Output of a DFT surrogate for possibly hypothetical materials:

Au2 Se14 Sn11 Ti2 (P-31m, No. 162)
functional: ML-r2SCAN+rVV10
Fermi-level density of states: 0.171 per eV per atom

Al3 Ir1 Y1 (I4mm, No. 107)
functional: ML-r²SCAN
ħω of the lowest plasmon: 15.9 eV

La1 Mo6 V5 (Immm, No. 71)
functional: ML-r²SCAN
ħω of the lowest plasmon: 11.1 eV

Cl6 Pt1 Zn1 (C2, No. 5)
functional: ML-r2SCAN+rVV10
estimated direct band gap: 2.23 eV